Crystal & Symmetry & Method & Result \\
\hline
ScCr3As3(100) slab & No. 12 & ML-r2SCAN+rVV10 & surface energy γ 1.20 J m⁻² \\
MnTiO4 & No. 141 & ML-r²SCAN & r2SCAN-BTE orientationally averaged lattice thermal conductivity at 300 K in the isotopically pure limit 9.5 W/m-K \\